## Y2ZrIr [#225]
ML-r2SCAN meta-GGA results
interband ε2 (2 eV): 15.4

## NbFeSn4 [#125]
ML-r2SCAN meta-GGA results
interband ε2 (2 eV): 26.5

## MgZr4Bi4Te4 [C2/m]
ML-r²SCAN+rVV10 results
interband ε2 (2 eV): 15.1

## GaPd6Ba [P4/mmm]
ML-r2SCAN meta-GGA results
interband ε2 (2 eV): 20.1

## BaPd5Sb3 [#63]
ML-r2SCAN meta-GGA results
interband ε2 (2 eV): 14.8

## Zn2Al3 [#123]
ML-r2SCAN meta-GGA results
interband ε2 (2 eV): 32.0

## Mg2Zr2Zn15 [R-3m]
ML-r2SCAN meta-GGA results
interband ε2 (2 eV): 27.9

## Ba2Li45Y7Sn12 [#216]
ML-r2SCAN meta-GGA results
interband ε2 (2 eV): 16.2

## La17Ga7CuSn9 [Pmm2]
ML-r2SCAN meta-GGA results
interband ε2 (2 eV): 19.2

## YHfPt4Ga2 [#187]
ML-r2SCAN meta-GGA results
interband ε2 (2 eV): 10.4

## Al2Th4N3 [P-3m1]
ML-r2SCAN meta-GGA results
interband ε2 (2 eV): 17.8

## MgIn6Ga2 [#71]
ML-r2SCAN meta-GGA results
interband ε2 (2 eV): 18.2

## Ta2Co2Pd3RuO16 [#99]
ML-r²SCAN+U results
interband ε2 (2 eV): 5.77

## Ca3Rh7Cu2 [R-3m]
ML-r2SCAN meta-GGA results
interband ε2 (2 eV): 22.5

## Sr2Cu4AuSn3 [#71]
ML-r2SCAN meta-GGA results
interband ε2 (2 eV): 13.0

## Au3Sb [Pmmn]
ML-r2SCAN meta-GGA results
interband ε2 (2 eV): 21.0

## Mg2NiCu4Ag [#148]
ML-r2SCAN meta-GGA results
interband ε2 (2 eV): 12.9

## Co2AuAl3 [P63/mmc]
ML-r2SCAN meta-GGA results
interband ε2 (2 eV): 16.1

## SrYAg3Ge2As2Au [#1]
ML-r2SCAN meta-GGA results
interband ε2 (2 eV): 14.6

## Ca3ScTiNb2Al8Mo6 [#2]
ML-r2SCAN meta-GGA results
interband ε2 (2 eV): 22.7

## Rh2As3 [#12]
ML-r2SCAN meta-GGA results
interband ε2 (2 eV): 20.5

## Ti2Pt9Zn [#123]
ML-r2SCAN meta-GGA results
interband ε2 (2 eV): 43.2

## BiRu4Tl6 [#121]
ML-r2SCAN meta-GGA results
interband ε2 (2 eV): 21.6

## Pr2Ir3ZnGe4 [#115]
ML-r2SCAN meta-GGA results
interband ε2 (2 eV): 11.4

## Hf3Mn8In [#156]
ML-r2SCAN meta-GGA results
interband ε2 (2 eV): 24.1

## KGaSn6Te3Se9 [Cm]
ML-r²SCAN+rVV10 results
interband ε2 (2 eV): 5.38

## Hf2TaC2Sb [#194]
ML-r2SCAN meta-GGA results
interband ε2 (2 eV): 18.0

## GdLaSb2 [#123]
ML-r²SCAN+rVV10 results
interband ε2 (2 eV): 11.0

## Ca6Sn6Bi3PPd6 [#160]
ML-r2SCAN meta-GGA results
interband ε2 (2 eV): 13.2

## InRuRhPd [#47]
ML-r2SCAN meta-GGA results
interband ε2 (2 eV): 25.9

## Ni2Al3Zn3 [#6]
ML-r2SCAN meta-GGA results
interband ε2 (2 eV): 26.6

## SrNi2AuGa [#107]
ML-r2SCAN meta-GGA results
interband ε2 (2 eV): 16.0